Surrogate-model predictions

4H-SiC in P63mc, Sc on C's site next to interstitial K
functional: ML-predicted HSE06
binding energy (positive if they attract) (Fermi level at the valence band's top): -0.22 eV

sapphire (Al2O3), Cu_Al–Fe_Al complex
functional: surrogate HSE06
binding energy (positive if they attract) (between neutral defects): 0.58 eV